Machine-learning estimates, not calculations

Compound; Method; Remark; Interfacial work of separation [J/m²]
WTe₂ (001) [Pmn2₁] on top of ThTe (110) [Pm3̄m]; ML-estimated r²SCAN+rVV10; -; 0.86
Si₂N₂O (110) [Cmc2₁] on top of CuBS₂ (101) [I4̄2d]; ML-estimated r²SCAN+rVV10; -; 1.18
Ta (100) [Im3̄m] on top of TaB (010) [Cmcm]; ML-estimated r²SCAN+rVV10; -; 7.09
LaCd (110) [Pm3̄m] on top of MnPt (001) [P4/mmm]; ML-estimated r²SCAN+rVV10; -; 2.81
TaS₂ (0001) [P6₃/mmc] on top of HfC (100) [Fm3̄m]; ML-estimated r²SCAN+rVV10; -; 1.01
RbLuO₂ (0001) [R3̄m] on top of CsPbBr₃ (110) [Pm3̄m]; ML-estimated r²SCAN+rVV10; -; 0.24
V (110)/BaO-terminated cubic perovskite-type BaTiO₃ (001) interface; ML-estimated r²SCAN+rVV10; this method failed a lab check: a work of adhesion's change between two substrates; 1.23
Hf₃Te₂ (001) [I4/mmm] on top of K₂S₃ (110) [Cmc2₁]; ML-estimated r²SCAN+rVV10; this method failed a lab check: work of separation; 0.22
P4/mbm Nb3Si2(110) on P-62m Pd2Si(10-10); ML-estimated r²SCAN+rVV10; -; 3.98
Nb₅Se₄ (100) [I4/m] on top of ScPt (110) [Pm3̄m]; ML-estimated r²SCAN+rVV10; -; 1.06
Os (0001)/WSi-terminated W5Si3-type W₅Si₃ (110) interface; ML-estimated r²SCAN+rVV10; this method has passed no lab check, and failed one on pairs that react; 5.08
IrO₂ (110) [P4₂/mnm] on top of AuZn (100) [Pm3̄m]; ML-estimated r²SCAN+rVV10; -; 3.27